# Values estimated by a neural network for materials that may not exist (not calculations)

* MnAs₂F₁₂ (116) surface in I4̄2d: ML-r²SCAN+rVV10 ionization energy 9.10 eV
* Co in Fm3̄m, isolated Cr impurity: ML-r2SCAN heat of solution from its element 0.36 eV